Machine-learning estimates, not calculations

According to ML-estimated r2SCAN+rVV10, Ca2Sn (001) covered by SrO (100) has a work of separation of 0.7 J/m^2. According to ML-estimated r2SCAN+rVV10, the MnP-structured PtSi (210)/Ni (111) interface (remark: this method has passed no lab check, and failed one on pairs that react) has a work of separation of 3 J/m^2. At the ML-estimated r2SCAN+rVV10 level, ScPtSb (100) covered by Au (100) (remark: this method failed a lab check: work of separation) shows a work of separation of 2.2 J/m^2. At the ML-estimated r2SCAN+rVV10 level, P42/mnm IrO2(110) on Fm-3m Pb(100) shows a work of separation of 1.8 J/m^2. According to ML-estimated r2SCAN+rVV10, BaNb4O6 (001) covered by LiZn (110) has a work of separation of 1.5 J/m^2. According to ML-estimated r2SCAN+rVV10, tetragonal YSi2 (001) covered by HoTe (100) has a work of separation of 1.2 J/m^2. At the ML-estimated r2SCAN+rVV10 level, NbSe2 (0001) covered by FeNi (100) shows a work of separation of 2 J/m^2. At the ML-estimated r2SCAN+rVV10 level, InGaO3 (0001) covered by Sn (100) (remark: this method failed a lab check: work of separation) shows a work of separation of 0.7 J/m^2. According to ML-estimated r2SCAN+rVV10, Cu2HgSiS4 (010) covered by Ag (110) (remark: this method failed a lab check: work of separation) has a work of separation of 0.8 J/m^2. According to ML-estimated r2SCAN+rVV10, BaS (100) covered by V3Sn (100) (remark: this method failed a lab check: work of separation) has a work of separation of 0.9 J/m^2. According to ML-estimated r2SCAN+rVV10, La2BiO2 (103) covered by TiRe (100) has a work of separation of 2.2 J/m^2. At the ML-estimated r2SCAN+rVV10 level, CuSe2 (010) covered by Nb3Sn (100) shows a work of separation of 3.3 J/m^2. According to ML-estimated r2SCAN+rVV10, CoAl(110) on LaGaO3(120) (orthorhombic perovskite structure) (remark: this method failed a lab check: a work of adhesion's change between two substrates) has a work of separation of 1.3 J/m^2. At the ML-estimated r2SCAN+rVV10 level, Fm-3m ZrB12(110) on P4/mmm TaRu(110) shows a work of separation of 4.7 J/m^2. According to ML-estimated r2SCAN+rVV10, Ag2MoO4 (111) covered by PtSe2 (0001) (remark: this method failed a lab check: work of separation) has a work of separation of 0.5 J/m^2. At the ML-estimated r2SCAN+rVV10 level, InNbO4 (010) covered by VIr3 (111) (remark: this method failed a lab check: work of separation) shows a work of separation of 1.9 J/m^2. According to ML-estimated r2SCAN+rVV10, Pb(001) on TaC(001) (rock salt structure) (remark: this method has passed no lab check, and failed one on pairs that react) has a work of separation of 1 J/m^2. At the ML-estimated r2SCAN+rVV10 level, Cu2ZnSiTe4 (103) covered by MnBi (10-10) (remark: this method failed a lab check: work of separation) shows a work of separation of 0.8 J/m^2. At the ML-estimated r2SCAN+rVV10 level, the C49-structured ZrSi2 (001)/Ni (111) interface (remark: this method has passed no lab check, and failed one on pairs that react) shows a work of separation of 4 J/m^2. At the ML-estimated r2SCAN+rVV10 level, V2C (010) covered by WC (11-20) shows a work of separation of 6 J/m^2. According to ML-estimated r2SCAN+rVV10, Be(0001) on VB(101) (CrB structure) (remark: this method has passed no lab check, and failed one on pairs that react) has a work of separation of 3.6 J/m^2. According to ML-estimated r2SCAN+rVV10, Mo (110) covered by VP (10-10) has a work of separation of 4 J/m^2. According to ML-estimated r2SCAN+rVV10, AlGaN2 (010) [wurtzite (10-10)] covered by ZnSb (001) has a work of separation of 1 J/m^2. According to ML-estimated r2SCAN+rVV10, Cu (100) covered by PdGe (111) has a work of separation of 2.6 J/m^2.